ML-r2SCAN+U predicts that Cu6CrO8Br (No. 225) has a bulk elastic modulus of 162 GPa.

ML-r2SCAN+U gives Pu6Ag5F7 (No. 38) a bulk elastic modulus of 72 GPa.

ML-r2SCAN predicts that Ti18Mo6N23 (No. 47) has a bulk elastic modulus of 304 GPa.

ML-r2SCAN+rVV10 predicts that Sr4Zr4Al2InB2N (Fm-3m) has a bulk elastic modulus of 64 GPa.

ML-r2SCAN gives CaYZn2 (No. 123) a bulk elastic modulus of 49.8 GPa.

ML-r2SCAN+D4 predicts that Ce3Ti6P2S3 (C2/c) has a bulk elastic modulus of 108 GPa.

ML-PBEsol predicts that CsBaPt3 (Cmcm) has a bulk elastic modulus of 53 GPa.

ML-r2SCAN+rVV10 predicts that Na16Hg4Te9Se3 (No. 9) has a bulk elastic modulus of 23.3 GPa.